Values estimated by a neural network for materials that may not exist (not calculations)

compound & space group & system & theory & remark & result \\
\hline
Cl dissolved in Al at 500 K & - & - & ML-r²SCAN & - & grain boundary segregation free energy -1.42 eV \\
InHf₂O₄N & Cmcm, no. 63 & evaluated at temperature T = 300 K & ML-r²SCAN & - & monoisotopic lattice thermal conductivity 12.3 W/m-K \\
Sn₆S & P1̄, no. 2 & (1̄12) surface & ML-r²SCAN & - & surface energy 0.50 J/m² \\
Ir₄₆Hf₃₄Fe₁₀P₁₀ glass & - & - & ML-r²SCAN & a learned potential made the glass; the modulus is about 15% above a fully relaxed glass's & Young's modulus of elasticity 146 GPa \\
interface of CdMgTe (75% Cd) with Zn₀.₁₈₇₅Cd₀.₂₅Mg₀.₅₆₂₅Te on a (001) CdTe substrate & - & - & ML-HSE06 with spin–orbit coupling & this method failed a lab check & band offset CBM(Zn₀.₁₈₇₅Cd₀.₂₅Mg₀.₅₆₂₅Te) − CBM(Cd₀.₇₅Mg₀.₂₅Te) 0.37 eV \\
interface between Cu₃Au(111) and B₂O₃(011̄1) & - & - & ML-r2SCAN+rVV10 & this method failed a lab check & work of separation 0.34 J/m² \\
CaZr₇C₄N₄ & R3m, no. 160 & (213̄1) surface & ML-r²SCAN & - & E_ads of OH (r2SCAN) -1.22 eV \\
interface between Sr(111) and WO₃(001) & - & - & ML-r2SCAN+rVV10 & this method failed a lab check & work of separation 3.04 J/m² \\
CaScCoO₄ & P2/m, no. 10 & - & ML-r²SCAN & - & ion-clamped dielectric constant 5.22 \\
Mn₂P₂S₇ & C2, no. 5 & - & ML-r²SCAN & - & ion-clamped dielectric constant 5.57 \\
AgRhNi₅ & C2/m, no. 12 & - & ML-r²SCAN & - & predicted E_gap 0.00 eV \\
Mg₂Si₂As₃P & C2, no. 5 & zinc replacing silicon (Zn_Si) & ML-r2SCAN+rVV10 with HSE06 band edges & further charges may be stable & (−/0) CTL above the VBM 0.34 eV \\